{"formula": "BaLaLiO₃", "sg": "#148", "xc": "ML-r2SCAN meta-GGA", "n-type DOS effective mass [m_0]": 1.67}
{"formula": "W3MoS8", "sg": "P-6m2", "xc": "ML-HSE06 hybrid DFT", "RI": 3.25}
{"formula": "Au₅BaY₂", "sg": "#71", "xc": "ML-r2SCAN meta-GGA", "density [g/cc]": 11.0}
{"formula": "ZnSc4N2S", "sg": "P-6m2", "xc": "ML-r2SCAN meta-GGA", "luminous transmittance of a 10 nm thick film [%]": 51.8}
{"formula": "LaNi₂O₃", "sg": "#71", "xc": "ML-r2SCAN meta-GGA", "widest gap in the phonon density of states [cm⁻¹]": 4}
{"formula": "Dy₂Sc₅Te₂", "sg": "#64", "xc": "ML-r²SCAN+rVV10", "cell volume per atom [Å3/atom]": 25.2}
{"formula": "Zr6Ga3Sn12Ir4Ru", "sg": "I41/amd", "xc": "ML-r2SCAN meta-GGA", "Im ε_inter at ħω = 0.75 eV": 36.9}
{"formula": "C₃N₂Th₅Y₅", "sg": "#139", "xc": "ML-r²SCAN+rVV10", "absorptive part ε2 of the complex permittivity for 633 nm light": 13.2}
{"formula": "Al₄NiSnSr₂V₂", "sg": "#123", "xc": "ML-r2SCAN meta-GGA", "ρλ along the worst axis [×10⁻¹⁶ Ω m²]": 124}
{"formula": "Al₄C₂SeTe", "sg": "#82", "xc": "ML-r2SCAN meta-GGA", "hole polaron effective mass [m_0]": 0.69}
{"formula": "SrNiO2", "sg": "P3121", "xc": "ML-r²SCAN+U", "Poisson's ratio": 0.351}
{"formula": "C₈H₅F₃N₂", "sg": "#145", "xc": "ML-r²SCAN+rVV10", "energy separation between the two lowest conduction bands [eV]": 0.01}
{"formula": "EuO₈P₂Ru", "sg": "#15", "xc": "ML-r²SCAN+U", "Fermi-level spin polarization [%]": 100}
{"formula": "CuIrO₃", "sg": "#227", "xc": "ML-r2SCAN meta-GGA", "second-order elastic constant C44 [GPa]": 50.4}
{"formula": "HfPdZr", "sg": "#123", "xc": "ML-r2SCAN meta-GGA", "bandgap calculated with spin–orbit coupling (SOC) [eV]": 0.00}
{"formula": "I-42m Cu2ZnGeS4(110) on Pm-3m UO3(110)", "xc": "ML-r²SCAN+rVV10 with HSE06 band edges", "CBO (Cu₂ZnGeS₄ relative to UO₃) [eV]": 0.61}
{"formula": "Ag2CdSiSe3O", "sg": "Cm", "xc": "ML-r²SCAN and r²SCAN+rVV10", "largest ωLO among the polar modes [cm⁻¹]": 809}
{"formula": "B₂Ga₂K₂Se₇", "sg": "#150", "xc": "ML-r²SCAN+U shifted to the HSE06 gap", "ordinary index no at 589 nm (E ⊥ c)": 2.39}
{"formula": "Co₃O₂₈Sb₂Ti₆Zr₃", "sg": "#8", "xc": "ML-r²SCAN+U", "energy of the next same-spin conduction band above the lowest conduction band [eV]": 0.17}
{"formula": "Br₃MoSe", "sg": "#13", "xc": "ML-r²SCAN+U+rVV10 shifted to the HSE06 gap", "direct absorption onset at α = 1 μm⁻¹ [eV]": 2.36}
{"formula": "Cr (110)/monazite-type LaPO₄ (010)", "xc": "ML-r²SCAN+rVV10", "equilibrium interfacial distance d0 [angstrom]": 1.64}
{"formula": "CsNb₁₆Sn₈Ta₂₈", "sg": "#123", "xc": "ML-r2SCAN meta-GGA", "density [g/cc]": 11.9}
{"formula": "V2CrNiC", "sg": "P3m1", "xc": "ML-r2SCAN meta-GGA", "hyperbolic bandwidth [eV]": 0.000}
{"formula": "BiSnTi", "sg": "#63", "xc": "ML-r²SCAN+rVV10", "second-order elastic constant C13 [GPa]": 50}